ML estimates:

AgLa₃O₅ (Pnma, No. 62) was studied in ML-HSE, where its refractive index anisotropy (Δn) equals 0.040.
Cs6Sm4Tc4C3O23 (P1) was studied in ML-HSE, where its refractive index anisotropy (Δn) equals 0.115.
Within ML-r2SCANh, of the electrons alone, at long wavelengths, AgYBaO₃ (Cmcm, No. 63) is found to have a refractive index anisotropy (Δn) of 0.066.
Within ML-HSE, TiOS (P4/nmm, No. 129) is found to have a refractive index anisotropy (Δn) of 0.533.
V3NpO6 (R3) was studied in ML-HSE, where its refractive index anisotropy (Δn) equals 0.125.
Within ML-HSE, V₄BaO₁₀ (P1̄, No. 2) is found to have a refractive index anisotropy (Δn) of 0.281.
Ga₄CdP₄Se (R3m, No. 160) was studied in ML-r²SCAN, where its refractive index anisotropy (Δn) equals 0.045.
AuTaO3 (C2/m) was studied in ML-HSE, where its refractive index anisotropy (Δn) equals 0.175.